Compound & Functional & Remark & Work of separation [J/m²] \\
\hline
Pb(111) on LiTaO3(11−20) (lithium niobate structure) & ML-r2SCAN+rVV10 & this method failed a lab check & 0.40 \\
Hf-terminated aluminium diboride-structured HfB$_2$ (0001)/Sr (111) interface & ML-r2SCAN+rVV10 & this method failed a lab check & 1.92 \\
Ga$_2$O$_3$ (0001) (corundum type)/Ni (001) interface & ML-r2SCAN+rVV10 & this method failed a lab check & 1.76 \\
Au(111) on BP(110) (zinc blende structure) & ML-r2SCAN+rVV10 & this method failed a lab check & 1.80 \\
rock salt-structured VC (001)/Pt (111) interface & ML-r2SCAN+rVV10 & this method failed a lab check & 2.98 \\
B-type pentoxide-structured Ta$_2$O$_5$ (111)/Sr (111) interface & ML-r2SCAN+rVV10 & this method failed a lab check & 1.70 \\
V(110) on B-ended Ta2B(001) (CuAl2 structure) & ML-r2SCAN+rVV10 & this method failed a lab check & 5.65 \\
Os(0001) on Li2O(110) (antifluorite structure) & ML-r2SCAN+rVV10 & this method failed a lab check & 1.28 \\